In0.9375Ga0.0625As–Al0.625Ga0.375Sb heterointerface on a (001) Al0.125Ga0.875Sb substrate; ML-HSE06 with spin–orbit coupling (remark: this method failed a lab check); hole barrier from the first layer into the second: -0.30 eV
TaB(101)–V(110) interface; ML-r2SCAN+rVV10 (remark: this method failed a lab check); work of separation: 5.09 J/m²
Fe2(SO4)3 (iron(III) sulfate) in R-3, (11-26) face; ML-r2SCAN+rVV10; ionization energy: 8.06 eV
β-zinc molybdate, H in an interstitial position (H_i); ML-r2SCAN with HSE06 band edges (remark: further charges may be stable); transition level above valence band (+1/0): 3.17 eV
Cl6HSb(-1 1 1) surface in P-1, from the bulk band edges; ML-r2SCAN+rVV10; ionization energy: 7.89 eV
C13H15N3O2(1 0 0) surface in P2_1/m, from the bulk band edges; ML-HSE; ionization energy: 5.49 eV
bilayer Zn2Tl2Se5; ML-r2SCAN+rVV10 (remark: this method failed a lab check); work of separation: 0.344 J/m²
Ti(0001) on Ti-ended PbTiO3(100) (tetragonal perovskite structure); ML-r2SCAN+rVV10 with HSE06 band edges; electron barrier: 0.24 eV
Li2ZrF6 in P-31m, neutral F vacancy, F-rich; ML-r²SCAN; defect formation energy: 6.87 eV
Cu2MnO4 in I41/a; ML-r²SCAN; electronic permittivity by r2SCAN: 10.0
La2ZrPt3Si4 in P-4m2; ML-HSE; estimated band gap: 0.00 eV
B4FrH16Y in I4_1/a; ML-r²SCAN; mean electron mass: 2.16 m_e
amorphous S51Ge27Al12Zn10 oxide; ML-r2SCAN+rVV10 (remark: a learned potential made the glass); formation energy: -1.95 eV/atom
C6Ge4Hf2Mg3Si2 in Pm; ML-r²SCAN; energy of formation: -0.23 eV/atom
BaLuSeSn2Y in I-4m2; ML-r2SCAN+rVV10; plasma frequency: 2.42 eV
FeLiO4Zn2(1 0 1) surface in I-42m; ML-r²SCAN; ionization energy: 5.22 eV